# Estimates from a network trained on simulations for known or invented materials (not simulated directly)

With ML-r2SCAN+rVV10, we obtain for monolayer arsenene on TaC(100) a unrelaxed work of separation of 0.93 J/m². Calculations on F₆KU [Fm3̄m] with ML-DFT (r2SCAN) yield a formation energy of -3.64 eV/atom. Calculations on MgNi₂Si₂ (1 1 2) [I4/mmm] with ML-DFT (r2SCAN) yield a work function of 4.62 eV. With ML-r2SCAN+U+rVV10, we obtain for Cl₆H₂MnZn [P1̄] an electron effective mass of 2.20 m_e. Calculations on Cs₃Li₆O₂Tl [Immm] with ML-DFT-PBEsol yield a shear modulus of 6.3 GPa. With ML-r2SCAN+U+rVV10, we obtain for Br₂F₅Rb₃Sr₂ [Imma] a hole mass of 5.3 m_e. Calculations on an As-for-Hf substitution (AsHf) in hafnium selenite [Pa3̄] (in the growth that favours it most) with ML-r2SCAN with HSE06 band edges (remark: further charges may be stable) yield a formation energy with Fermi level in mid gap of 1.20 eV. Calculations on Co₈LaY₃ (101̄4) [R3m] with ML-DFT (r2SCAN) yield a surface energy of 1.38 J/m2.